Estimated by a model fitted to DFT

Within ML-estimated r²SCAN+rVV10, the CsCl-type YbPd (110)/trigonal CaMg2Bi2 (0001) interface (remark: this method failed a lab check: work of separation) is found to have a work of separation of 1.4 J/m².
the B1 thorium monoselenide (100)/hexagonal LaGa2 (10-12) interface was studied in ML-estimated r²SCAN+rVV10, where its work of separation equals 1.6 J/m².
Within ML-estimated r²SCAN+rVV10, the tetragonal Hf3Ge (100)/cubic ScPt3 (100) interface is found to have a work of separation of 5.1 J/m².
the CuPd (110)/lithium oxide (111) (antifluorite structure) interface was studied in ML-estimated r²SCAN+rVV10 (remark: this method failed a lab check: a work of adhesion's change between two substrates), where its work of separation equals 0.9 J/m².
the TiAl3-type NbGa3 (101)/orthorhombic indium(I) iodide (010) interface was studied in ML-estimated r²SCAN+rVV10 (remark: this method failed a lab check: work of separation), where its work of separation equals 0.9 J/m².
Within ML-estimated r²SCAN+rVV10, the tetragonal HfSiS (001)/trigonal gallium arsenate (01-12) interface (remark: this method failed a lab check: work of separation) is found to have a work of separation of 0.5 J/m².
Within ML-estimated r²SCAN+rVV10, the monoclinic SrBi2O4 (100)/tetragonal copper indium diselenide (101) interface is found to have a work of separation of 0.3 J/m².
Within ML-estimated r²SCAN+rVV10, the cubic sodium chloride (100)/tetragonal cadmium tin phosphide (100) interface is found to have a work of separation of 0.2 J/m².